Estimates for ideal, clean interfaces

film of yttrium monosilicide (111) (Cmcm) on Pd₄Se(110) (P4̄2₁c) by ML-r2SCAN+rVV10 → work per unit area to separate the interface into two free surfaces 3.65 J m⁻²